Estimates, from a fitted model

For each compound: ML-estimated a lattice parameter [Å]; ML-estimated formation energy [eV/atom]; ML-estimated highest phonon frequency [wavenumbers]
NdN2P2 (No. 129): 5.762 -0.99 873
Sn2.9Si0.1N4 (No. 227): 8.84 -0.02 816
Rb2RhC2 (No. 164): 5.398 0.02 1916
CoTa1.3Nb0.7O6 (No. 136): 4.729 -2.65 894
Co3Fe5Ru2 (Im-3m): 3.479 -0.05 290
Cu0.096Pd0.864Te1.01As0.03 (No. 194): 5.658 -0.36 191
Ba3CoBi2O9 (No. 194): 5.446 -2.05 642
Rb2As7Ni12 (No. 174): 9.78 -0.36 295
KAsS2 (No. 194): 8.01 -0.73 394
Pd0.8Fe2.2Ga (No. 194): 5.692 -0.26 257
K2Pt(ICl2)2 (I4/mmm): 8.19 -1.21 301
Fe0.911Si1.9Al0.1 (No. 123): 3.798 -0.32 502
Mn2InCo2 (No. 127): 5.537 -0.09 272
GaCuGe2 (No. 166): 4.674 -0.04 244
Hf0.35Zr0.65Cl2 (No. 227): 5.505 -1.88 344
Cs3ScO3 (P63/m): 8.32 -2.28 559
Cs1.49V0.51Co0.93F6 (Fd-3m): 10.05 -2.87 632
AgBa4ClO4 (No. 85): 8.77 -2.53 504
KLuSe2 (No. 166): 4.112 -1.94 189
ErW6Ge6 (No. 191): 5.616 -0.17 320
Ca2Pt (No. 139): 5.814 -0.75 192
Nd4B11Sb2 (No. 86): 6.85 -0.61 917
Cr0.92S0.08O (No. 191): 5.042 -2.02 601
Pr6FeAs2 (No. 189): 8.77 -0.70 172
Ca3Na0.2Li0.8OsO6 (No. 167): 8.96 -2.56 751
MnAlPtRu (No. 225): 6.119 -0.60 304
K3AlSb3NO9 (No. 198): 9.40 -1.86 970
IrCl0.1H0.9 (No. 225): 6.184 0.07 1054
K3VF6 (R-3m): 7.48 -3.18 530
PbZn0.2688Cd0.0141Nb0.567Ti0.15S3 (No. 99): 5.607 -0.85 455
LaCo4Si (No. 191): 4.972 -0.35 340
Mn0.5Tb0.5CoNiGa (No. 216): 6.60 -0.40 277